According to ML-r2SCAN, the (30-31) surface of B3O3N (space group P63/mmc) has a surface energy per unit area of 0.9 J/m².

According to ML-r2SCAN, K$_3$InS$_3$ (space group C2/m) (remark: without LO-TO splitting) has a highest Γ-point phonon frequency of 340 cm-1.

At the ML-r2SCAN level, BaGa$_2$As$_2$O$_7$ (space group R32) shows an effective hole mass of 6 m0.

At the ML-r2SCAN level, RhSn$_5$ (space group Pmmn) shows an E$_f$ of -0.1 eV atom⁻¹.

At the ML-HSE06 level, Co on the Al site (CoAl) in Ba$_8$SrCa$_3$Y$_2$Al$_6$O$_{24}$ (space group P2$_1$) (remark: further charges may be stable) shows a trap level E$_t$ − E$_v$ (+/0) of 1.0 eV.

According to ML-r2SCAN, BaAg$_3$Si (001) (space group P4mm) has a surface energy per unit area of 0.7 J/m².

According to ML-r2SCAN+rVV10 with HSE06 band edges, the tetragonal zirconia-type ZrO$_2$(101)/Fe(110) interface has a Schottky barrier height for electrons of 1.6 eV.

According to ML-HSE06, Ba$_4$PdP$_2$ (space group I$\bar{4}$2d) has a predicted electronic band gap of 1.1 eV.

According to ML-r2SCAN+rVV10, a neutral Se vacancy (VSe) in AcCdSbSe (space group Pmmn) (Se-rich) has an energy of formation of 4.4 eV.

According to ML-r2SCAN, KGe$_2$Ta$_3$O$_{12}$ (01$\bar{2}$) (space group P$\bar{1}$) has a r2SCAN E$_{ad}$(NH$_3$) of -1.5 eV.

At the ML-r2SCAN level, SrNi$_5$Zr$_3$ (space group Pmm2) shows a predicted electronic band gap of 0.0 eV.

At the ML-DD-RSH-CAM level, antisite Te on the Li sublattice (TeLi) in Li$_{14}$PuTe$_7$H$_{22}$N$_8$ (space group C2/m) (remark: further charges may be stable) shows a trap level E$_t$ − E$_v$ (+/0) of 1.5 eV.